Surrogate-model predictions

ML-estimated HSE run on monoclinic zirconium(IV) oxide, Si(O)–Zn(Zr) pair (remark: shallow levels aren't counted) finished: transition level ε(2−/3−) measured from the VBM = 3.86 eV
ML-estimated HSE run on α-aluminum(III) oxide (space group R-3c), F(O)–Li(Al) pair (remark: shallow levels aren't counted) finished: transition level ε(0/−) measured from the VBM = 1.14 eV
surrogate HSE run on bixbyite diindium trioxide, Mo(In)–W(In) pair (remark: shallow levels aren't counted) finished: transition level ε(5+/4+) measured from the VBM = 1.34 eV
surrogate HSE run on monoclinic hafnium(IV) oxide, Ba(Hf)–O(Hf) pair (remark: shallow levels aren't counted) finished: transition level ε(5−/6−) measured from the VBM = 4.94 eV
surrogate HSE run on zinc-blende ZnS, Ti(Zn)–v(S) pair (remark: shallow levels aren't counted) finished: transition level ε(4+/3+) measured from the VBM = 0.37 eV
ML-HSE run on alpha-quartz GeO2 (space group P3121), C on O's site next to Mg on Ge's site (remark: shallow levels aren't counted) finished: transition level ε(0/−) measured from the VBM = 4.57 eV
estimated HSE run on hafnium(IV) silicate (space group I41/amd), Fe(Hf)–In(Si) pair (remark: shallow levels aren't counted) finished: transition level ε(0/−) measured from the VBM = 1.16 eV
surrogate HSE run on diamond cubic Si (space group Fd-3m), Zn on Si's site next to interstitial Cl (remark: shallow levels aren't counted) finished: transition level ε(+/0) measured from the VBM = 0.2 eV
ML-estimated HSE run on 3C-carborundum, F(i)–N(i) pair (remark: shallow levels aren't counted) finished: transition level ε(−/2−) measured from the VBM = 2.14 eV
ML-predicted HSE run on InGaZnO4 (space group P2/m), Sc on In's site next to interstitial Mn, an ordered alloy (remark: shallow levels aren't counted) finished: transition level ε(+/0) measured from the VBM = 2.79 eV
surrogate HSE run on molybdenite (moly disulfide) (space group P63/mmc), Cu(Mo)–N(S) pair (remark: shallow levels aren't counted) finished: transition level ε(0/−) measured from the VBM = 0.34 eV
ML-HSE run on alpha-quartz SiO2 (space group P3221), Cd on Si's site next to Hf on Si's site (remark: shallow levels aren't counted) finished: transition level ε(+/0) measured from the VBM = 0.23 eV
estimated HSE run on 2H-tungsten(IV) sulfide (space group P63/mmc), Ga(S)–O(S) pair (remark: shallow levels aren't counted) finished: transition level ε(−/2−) measured from the VBM = 1.3 eV
estimated HSE run on w-aluminium nitride, Fe(Al)–Fe(Al) pair (remark: shallow levels aren't counted) finished: transition level ε(−/2−) measured from the VBM = 3.99 eV
surrogate HSE run on Si2N2O (space group Cmc21), O on N's site next to interstitial Be (remark: shallow levels aren't counted) finished: transition level ε(−/2−) measured from the VBM = 6.23 eV
surrogate HSE run on A-lanthanum sesquioxide, Re(La)–N(i) pair (remark: shallow levels aren't counted) finished: transition level ε(3−/4−) measured from the VBM = 5.3 eV